ML-HSE predicts that lead on the bismuth site in BiI3O9 (space group P2_1/c) (remark: further charges may be stable) has a transition level above valence band (0/-1) of 0.90 eV.

ML-r²SCAN+rVV10 with HSE06 band edges gives strontium on the aluminum site in Al2As3K3 (space group P2_1/m) (remark: further charges may be stable) a transition level above valence band (0/-1) of 0.44 eV.

ML-r²SCAN with HSE06 band edges predicts that antisite nitrogen on the aluminum sublattice in Al7N8Sc (space group Cm) (remark: further charges may be stable) has a transition level above valence band (0/-1) of 2.78 eV.

ML-HSE predicts that aluminum on the hafnium site in BaHf2MgO6 (space group C2/c) (remark: further charges may be stable) has a transition level above valence band (0/-1) of 1.12 eV.

ML-r²SCAN with HSE06 band edges gives Li on Zn's site in NaZnP (space group P4/nmm) (remark: further charges may be stable) a transition level above valence band (0/-1) of 0.02 eV.

ML-r²SCAN with HSE06 band edges predicts that a vacant selenium site in CaMg2MnSe4 (space group I4/mmm) (remark: further charges may be stable) has a transition level above valence band (0/-1) of 2.41 eV.

ML-HSE gives N on O's site in SrSnWO6 (space group P312) (remark: further charges may be stable) a transition level above valence band (0/-1) of 2.16 eV.

ML-r²SCAN+rVV10 with HSE06 band edges gives lithium on the germanium site in GeO (space group Pca2_1) (remark: further charges may be stable) a transition level above valence band (0/-1) of 0.20 eV.

ML-r²SCAN with HSE06 band edges predicts that fluorine on the oxygen site in GeO6S2 (space group P2_1/c) (remark: further charges may be stable) has a transition level above valence band (0/-1) of 4.25 eV.

ML-r²SCAN with HSE06 band edges gives nitrogen on the oxygen site in 1:2 ordered perovskite Ba3MgNb2O9 (remark: further charges may be stable) a transition level above valence band (0/-1) of 1.72 eV.

ML-r²SCAN with HSE06 band edges predicts that Zr on Y's site in SrYF5 (space group C2/c) (remark: further charges may be stable) has a transition level above valence band (0/-1) of 8.91 eV.

ML-HSE gives antisite selenium on the sodium sublattice in GeInNaSe4 (space group P2_1/c) (remark: further charges may be stable) a transition level above valence band (0/-1) of 1.25 eV.

ML-r²SCAN with HSE06 band edges gives a vacant phosphorus site in AsBe2P3Sn2 (space group C2/c) (remark: further charges may be stable) a transition level above valence band (0/-1) of 0.90 eV.

ML-HSE predicts that titanium on the lutetium site in LuTe2Tl (space group R-3m) (remark: further charges may be stable) has a transition level above valence band (0/-1) of 0.33 eV.

ML-HSE gives oxygen on the antimony site in S3Sb2 (space group P-1) (remark: further charges may be stable) a transition level above valence band (0/-1) of 0.90 eV.

ML-HSE predicts that lithium on the strontium site in CaGa2P4Sr2 (space group C2/m) (remark: further charges may be stable) has a transition level above valence band (0/-1) of 0.03 eV.

ML-r²SCAN with HSE06 band edges gives lead on the bismuth site in BiCa2GdO6 (space group R3) (remark: further charges may be stable) a transition level above valence band (0/-1) of 1.27 eV.

ML-r²SCAN with HSE06 band edges predicts that C on As's site in ZnAs2 (space group P43212) (remark: further charges may be stable) has a transition level above valence band (0/-1) of 0.16 eV.

ML-r²SCAN with HSE06 band edges predicts that gallium on the phosphorus site in Ca4P8Sr (space group C2/m) (remark: further charges may be stable) has a transition level above valence band (0/-1) of 0.71 eV.

ML-r²SCAN with HSE06 band edges gives aluminum on the silicon site in Pt2SiSnTi2 (space group Pm) (remark: further charges may be stable) a transition level above valence band (0/-1) of 0.01 eV.

ML-r²SCAN with HSE06 band edges gives boron on the magnesium site in MgO3Ti (space group R3c) (remark: further charges may be stable) a transition level above valence band (0/-1) of 4.73 eV.

ML-DD-RSH-CAM gives S vacancy in LaAgOS (space group P4/nmm) (remark: further charges may be stable) a transition level above valence band (0/-1) of 2.90 eV.

ML-HSE gives oxygen on the fluorine site in AsCsF6 (space group R-3m) (remark: further charges may be stable) a transition level above valence band (0/-1) of 4.81 eV.

ML-HSE gives lithium on the aluminum site in Al2Se4Sn (space group Cccm) (remark: further charges may be stable) a transition level above valence band (0/-1) of 0.25 eV.